Values estimated by a neural network for real and hypothetical materials.

PbLa2O2 (I4/mmm), (001) surface / ML-r2SCAN / specific surface energy 1.0 J m-2